Estimates, from a fitted model

ML-estimated static dielectric constant:
Ca3YV3O12 is 10.4
LiTaZnO4 is 14.8
Nd2MnNiO6 is 18.5
BaLaAlO4 is 18.9
LaYb0.94Gd0.06O3 is 25.5
Gd2BaO4 (#139) is 21.6
EuMnS3 is 16.5
Rb3TbGe3H2O10 is 7.7